# Machine-learning estimates for possibly hypothetical materials

When a GaN channel with an amorphous N<sub>0.6</sub>Mg<sub>0.4</sub>O<sub>1.9</sub> dielectric is calculated with ML-r2SCAN with hybrid band edges (remark: a learned potential made the glass; this method failed a lab check), the electron barrier is 2.54 eV. When K₇RbPu₆Pb₂O₂₄ (space group P1̄, triclinic) is calculated with ML-DD-RSH-CAM with spin-orbit coupling, the predicted band gap is 3.05 eV. When the Sc-In-Ni-Pd compound Sc<sub>5</sub>InNiPd<sub>5</sub> (space group R-3m, no. 166) is calculated with ML-r2SCAN, the energy of formation is -0.78 eV/atom. We ran ML-r2SCAN+rVV10 on a dilute Cu solute in Bi (space group R-3m) and found that its heat of solution from its element is 1.65 eV. We ran ML-r2SCAN on Ag<sub>3</sub>RbSeS (space group C2/m, no. 12) and found that its hole mass is 0.60 m_e. When amorphous Hf<sub>0.44</sub>Al<sub>0.38</sub>Ge<sub>0.11</sub>P<sub>0.07</sub>O<sub>1.845</sub> is calculated with ML-r2SCAN+rVV10 (remark: a learned potential made the glass), the formation energy is -3.23 eV/atom. We ran ML-r2SCAN on Ag3Cu3Cd3Sb4Te12 (space group R3) and found that its predicted band gap is 0.62 eV. We ran ML-r2SCAN on Ta<sub>2</sub>La<sub>3</sub>O<sub>2</sub>N<sub>5</sub> (space group I4/mmm, no. 139) and found that its shear modulus is 102 GPa.